Machine-learning estimates, not calculations

[ML-r²SCAN+rVV10] Pm-3m Ti3AlC(111) on Cmcm CaTi2O4(010): interface separation energy = 3.29 J/m²
[ML-r²SCAN+rVV10] film of hexagonal AuSn(10-11) on hexagonal TiSe(10-10): interface separation energy = 0.85 J/m²
[ML-r²SCAN+rVV10] interface between Ni(001) and K-terminated KMgF3(001) (remark: this method failed a lab check: a work of adhesion's change between two substrates): work of interfacial separation per unit area = 0.36 J/m²
[ML-r²SCAN+rVV10] film of cubic SiGe(110) on B3 BeTe(110): interface separation energy = 1.79 J/m²
[ML-r²SCAN+rVV10] Pm-3m YMg(111) on P-3m1 CaMg2Sb2(0001) (remark: this method failed a lab check: work of separation): interface separation energy = 1.62 J/m²
[ML-r²SCAN+rVV10] film of tetragonal TiAlN2(001) [rock salt (100)] on CrB-type NiB(010): interface separation energy = 3.62 J/m²
[ML-r²SCAN+rVV10] film of tetragonal TiAl3(001) on cubic Si(100) (remark: this method failed a lab check: work of separation): interface separation energy = 3.77 J/m²
[ML-r²SCAN+rVV10] film of chalcopyrite CuBS2(101) on orthorhombic Si2N2O(110): interface separation energy = 1.13 J/m²
[ML-r²SCAN+rVV10] film of hexagonal Nb3Se4(11-20) on rhombohedral RbHoO2(0001) (remark: this method failed a lab check: work of separation): interface separation energy = 0.54 J/m²
[ML-r²SCAN+rVV10] interface between RuAl(110) and N-terminated MoN(11−20) (remark: this method has passed no lab check, and failed one on pairs that react): work of interfacial separation per unit area = 2.65 J/m²
[ML-r²SCAN+rVV10] P63/mmc K3Sb(0001) on R-3m RbDyO2(0001): interface separation energy = 0.58 J/m²
[ML-r²SCAN+rVV10] film of B32 LiGa(100) on orthorhombic In4Te3(010) (remark: this method failed a lab check: work of separation): interface separation energy = 0.61 J/m²
[ML-r²SCAN+rVV10] P6/mmm ScB2(0001) on P63/mmc MoTe2(0001) (remark: this method failed a lab check: work of separation): interface separation energy = 1.54 J/m²
[ML-r²SCAN+rVV10] film of cubic YH2(111) on hexagonal Hf2S(10-10): interface separation energy = 1.5 J/m²
[ML-r²SCAN+rVV10] film of hexagonal MgB2(10-11) on cubic C(111) (remark: this method failed a lab check: work of separation): interface separation energy = 4.41 J/m²
[ML-r²SCAN+rVV10] film of tetragonal CuMnAs(001) on CrB-type TaB(111): interface separation energy = 3.76 J/m²
[ML-r²SCAN+rVV10] film of cubic ScPd3(100) on bct In(101): interface separation energy = 2.94 J/m²
[ML-r²SCAN+rVV10] film of orthorhombic TiSi(001) on cubic SiC2N4(110) (remark: this method failed a lab check: work of separation): interface separation energy = 0.7 J/m²
[ML-r²SCAN+rVV10] film of tetragonal TaO2(110) on tetragonal RbAgO(110) (remark: this method failed a lab check: work of separation): interface separation energy = 0.67 J/m²
[ML-r²SCAN+rVV10] film of tetragonal Pt3Ge(211) on tetragonal TiSb2(112): interface separation energy = 2.63 J/m²
[ML-r²SCAN+rVV10] film of cubic Nb3Al2C(100) on polar orthorhombic ZrO2(100) (remark: this method failed a lab check: work of separation): interface separation energy = 2.22 J/m²
[ML-r²SCAN+rVV10] I4/mcm Zr2Si(001) on Pm-3m TiRu(100): interface separation energy = 5.72 J/m²
[ML-r²SCAN+rVV10] P-3m1 TiTe2(0001) on Cc Cu2SiSe3(010) (remark: this method failed a lab check: work of separation): interface separation energy = 0.23 J/m²
[ML-r²SCAN+rVV10] P63/mmc NiSb(10-11) on Pnma YCuS2(100) (remark: this method failed a lab check: work of separation): interface separation energy = 1.21 J/m²